# Surrogate-model predictions (not first-principles results)

According to ML-r2SCAN+rVV10, Be1 Li1 P1 [P63mc, #186] (evaluated at temperature T = 300 K) has an isotopically pure lattice thermal conductivity of 13 W/(m K).

At the ML-r2SCAN with hybrid band edges level, amorphous Mg2Y2O5 on InAs (remark: a learned potential made the glass; this method failed a lab check) shows an electron barrier of 3.1 eV.

According to ML-HSE06 hybrid DFT, La7 S23 Si1 Tm7 [Pnma, #62] (remark: 4f levels left out) has an estimated band gap of 2.2 eV.

According to ML-r2SCAN meta-GGA, the (110) facet of Ta1 Zr7 [P4/mmm, #123] has a surface energy of 1.7 J/m².

At the ML-HSE06 hybrid DFT level, N_i in N3 Ra2 V1 [Cmce, #64] (remark: further charges may be stable) shows a transition level above valence band (+1/0) of 0.6 eV.

At the ML-r2SCAN meta-GGA level, Al2 Os3 V1 [P4/mmm, #123] shows a shear modulus of 151 GPa.

According to ML-r2SCAN meta-GGA, Co3Fe on top of amorphous ZrO2 (remark: a learned potential made the glass; this method failed a lab check) has an effective work function of 4.3 eV.

According to ML-r2SCAN meta-GGA, the (010) facet of B1 C39 Sb1 Si39 [P1, #1] has an ionization potential of 5.2 eV.

At the ML-r2SCAN+rVV10 with HSE06 band edges level, trigonal Pr2O2Se(01-11) on trigonal MgAl2C2(0001), lattice match 2 (remark: 4f levels left out) shows a valence offset (film less substrate) of -1.5 eV.

According to ML-r2SCAN+U, Mn1 O24 P6 Sb2 V3 [P1, #1] has a formation energy of -2.3 eV per atom.

At the ML-r2SCAN meta-GGA level, amorphous Ge46Sb8Te46 (remark: a learned potential made the glass) shows a static dielectric constant of 34.

At the ML-r2SCAN meta-GGA level, the (100) facet of As2 O10 Sr5 [P21, #4] shows an ionization potential of 4.0 eV.

According to ML-r2SCAN meta-GGA, Fe1 Ir1 Pd1 V1 [I-4m2, #119] has an estimated band gap of 0.0 eV.

According to ML-HSE06 hybrid DFT, Co10 Fe21 Ru3 Y2 [R-3m, #166] has an estimated band gap of 0.0 eV.

At the ML-r2SCAN+rVV10 level, H4 Pt1 [P4/nbm, #125] shows a plasma frequency of 4.3 eV.

According to ML-r2SCAN with HSE06 band edges, Be_Mg in ordered Mg0.5Zn0.5PoO3 [Cmmm, #65] (remark: further charges may be stable) has a transition level above valence band (0/-1) of 2.4 eV.

At the ML-r2SCAN+rVV10 level, amorphous Si38N39C23 (2.555 g/cc) (remark: a learned potential made the glass) shows a formation energy of -0.5 eV/atom.

At the ML-r2SCAN+rVV10 level, a film of Cd(0001) on Mo2C(110) (remark: this method failed a lab check) shows a work of separation of 2.4 J/m².

At the ML-r2SCAN+rVV10 level, Ge1 N1 Sc2 Sn1 Y2 [Pnma, #62] shows a bulk modulus of 94 GPa.

According to ML-r2SCAN meta-GGA, Mg1 O4 S1 [I-4, #82] has a shear modulus of 8 GPa.

At the ML-r2SCAN+rVV10 with HSE06 band edges level, R-3 CaPtF6(01-12) on P63mc GaN(11-20) shows a valence offset (film less substrate) of -2.2 eV.

At the ML-r2SCAN+rVV10 level, Al1 F2 H5 N2 [Pc, #7] shows a bulk modulus of 53 GPa.

According to ML-r2SCAN+rVV10, bilayer AgInP2Se6 (remark: this method failed a lab check) has a work of separation of 0.27 J/m².

At the ML-r2SCAN+rVV10 level, amorphous Hf27Te73 (remark: a learned potential made the glass) shows a density of 7.1 g/cm³.